Machine-learning estimates, not calculations

Q: What does ML-predicted HSE06 give for B on Al's site next to interstitial Mn in wurtzite AlN (space group P63mc) (remark: shallow levels aren't counted)?
A: The transition level above valence band (0/-1) is 5.33 eV.

Q: What does ML-estimated HSE06 give for C diffusing interstitially in rock-salt magnesium monoxide (charge state -2)?
A: The migration barrier is 2.21 eV.

Task: estimate the estimated HSE06 result for a Sn dopant on a Zr site adjacent to a Ba dopant on a Zr site in monoclinic zirconium(IV) oxide (space group P2$_{1}$/c, No. 14) (remark: shallow levels aren't counted).
Answer: transition level above valence band (0/-2) 1.74 eV

Task: estimate the surrogate HSE06 result for S diffusing interstitially in cuprite red copper oxide (charge state +2).
Answer: migration barrier 0.79 eV

Task: estimate the estimated r2SCAN result for Pd diffusing interstitially in rhombohedral yttrium oxide fluoride (charge state 0).
Answer: migration barrier 1.32 eV

Task: estimate the surrogate HSE06 result for a Fe dopant on a Si site adjacent to a Fe dopant on a Si site in alpha-quartz silicon(IV) oxide.
Answer: binding energy (positive if they attract) (Fe_Si(0) + Fe_Si(0) → Fe_Si–Fe_Si(0)) 0.74 eV

Q: What does ML-HSE06 give for a Sn dopant on a Hf site adjacent to a B dopant on a Hf site in monoclinic hafnium(IV) oxide (space group P2$_{1}$/c, No. 14)?
A: The binding energy (positive if they attract) (Fermi level at mid-gap) is 0.27 eV.

Task: estimate the estimated HSE06 result for Cd on Zn's site next to Fe on Zn's site in zinc-blende ZnS (space group F-43m).
Answer: binding energy (positive if they attract) (Cd_Zn(0) + Fe_Zn(0) → Cd_Zn–Fe_Zn(0)) 0.12 eV

Q: What does estimated HSE06 give for Li on Hf's site next to interstitial F in HfZrO4 (space group Pc) (an ordered alloy)?
A: The binding energy (positive if they attract) (Li_Hf(-3) + F_i(-1) → Li_Hf–F_i(-4)) is 0.17 eV.

Q: What does ML-estimated HSE06 give for Cl in an interstitial position adjacent to antisite C on the Si sublattice in 4H-carborundum?
A: The binding energy (positive if they attract) (between neutral defects) is 1.86 eV.

Task: estimate the ML-estimated r2SCAN result for Mn diffusing interstitially in tetragonal tin(II) oxide (charge state 0).
Answer: migration barrier 0.51 eV

Task: estimate the ML-HSE06 result for a Li dopant on a B site adjacent to a C dopant on a N site in boron nitride (space group F-43m, No. 216).
Answer: binding energy (positive if they attract) (between neutral defects) 1.48 eV